Machine-learning estimates, not calculations

Formula; Space group; System; Method; Result
SiC; F-43m; migration of interstitial As, 3C, charge 0; ML-predicted r2SCAN; migration barrier 1.73 eV
SiGe; F-43m; La interstitial carrying total charge +3, ordered zinc-blende; ML-r2SCAN; activation energy for migration 1.46 eV
HfZrO4; Pc; migration of interstitial Au, ordered ferroelectric, charge +1; ML-estimated r2SCAN; migration barrier 1.25 eV
Al2O3; R-3c; vacancy-mediated Cl diffusion, corundum, on O's site, paired with a vacancy of O, charge -1; ML-r2SCAN; diffusion barrier 5.28 eV
In2O3; Ia-3; Ba_In–V_In complex in charge state -4, bixbyite; surrogate HSE06; migration barrier 2.42 eV
AlN; -; C_N–V_N complex [-2], wurtzite; ML-r2SCAN; migration enthalpy 4.67 eV
ZrSiO4; I41/amd; migration of interstitial silver, zircon-type, charge 0; surrogate r2SCAN; energy barrier for diffusion (excluding formation) 0.06 eV
HfO2; Pca21; interstitial Ni diffusion, polar orthorhombic, charge +1; ML-predicted HSE06; energy barrier for diffusion (excluding formation) 1.69 eV
LaAlO3; R-3c; N migration by the interstitial mechanism, rhombohedral, charge +3; surrogate HSE06; activation energy for migration 1.17 eV
GaP; F-43m; interstitially diffusing Mo carrying total charge 0, zinc-blende; ML-estimated r2SCAN; energy barrier for diffusion (excluding formation) 1.14 eV
zinc-blende ZnS; -; Cu on the Zn site paired with a Zn vacancy [-3]; estimated r2SCAN; kinetic barrier to long-range diffusion 1.36 eV
TiSi2; Fddd; Pt migration by the vacancy mechanism, C54, on Si's site, paired with a vacancy of Si; ML-estimated r2SCAN; rate-limiting migration barrier 1.36 eV
ZrO2; P21/c; interstitially diffusing Hf, q = 0, monoclinic; ML-estimated r2SCAN; diffusion barrier 2.49 eV
diamond; -; Cd_i carrying total charge +2; ML-predicted HSE06; migration barrier 1.34 eV
InP; -; interstitial vanadium diffusion, charge state +2; ML-estimated r2SCAN; migration barrier 1.4 eV
bixbyite Y2O3; -; I on interstitial sites in charge state -1; ML-predicted HSE06; migration energy 1.53 eV
TiO2; -; In atom at an interstitial site in the +1 charge state, rutile; ML-estimated r2SCAN; kinetic barrier to long-range diffusion 1.16 eV
ZnO; -; Cr interstitial in the +2 charge state, wurtzite; ML-estimated r2SCAN; rate-limiting migration barrier 0.87 eV
SiO2; -; P_O bound to a nearest-neighbour O vacancy, q = -1, α-quartz; ML-estimated r2SCAN; energy barrier for diffusion (excluding formation) 4.72 eV
AlAs; F-43m; Au migration by the interstitial mechanism, zinc-blende, charge +1; surrogate HSE06; migration barrier 0.41 eV
TaN; P-6m2; In_N bound to a nearest-neighbour N vacancy, WC-type; ML-estimated r2SCAN; migration barrier 5.29 eV
CaF2; -; Ga in interstitial configuration in the +3 charge state, fluorite-type; surrogate HSE06; rate-limiting migration barrier 1.86 eV
rhombohedral YOF; -; Si atom at an interstitial site carrying total charge 0; estimated r2SCAN; hopping barrier for long-range diffusion 1.35 eV
GaSb; F-43m; +2 state of Ge on interstitial sites, zinc-blende; ML-predicted r2SCAN; migration enthalpy 1.08 eV
YF3; Pnma; -2 state of Ge on interstitial sites, orthorhombic; ML-estimated r2SCAN; migration barrier 0.94 eV
silicon; -; Al interstitial in charge state +3; ML-predicted HSE06; rate-limiting migration barrier 1.19 eV
rock-salt MgO; -; Ti in interstitial configuration, q = +3; surrogate r2SCAN; rate-limiting migration barrier 1.51 eV
TiC; -; Ca_Ti–V_Ti pair, rock-salt; surrogate r2SCAN; hopping barrier for long-range diffusion 4.71 eV
Ga2O3; -; diffusing Al interstitials in charge state +1, β-phase; ML-predicted HSE06; migration enthalpy 1.27 eV
BAs; -; Sr_B bound to a nearest-neighbour B vacancy in charge state -4, zinc-blende; ML-estimated r2SCAN; migration barrier 3.81 eV
Ge; Fd-3m; Sn_Ge with a neighbouring V_Ge in the +1 charge state, diamond-cubic; ML-r2SCAN; migration enthalpy 1.15 eV
ZnTe; F-43m; As interstitial in charge state +3, zinc-blende; estimated r2SCAN; migration energy 1.07 eV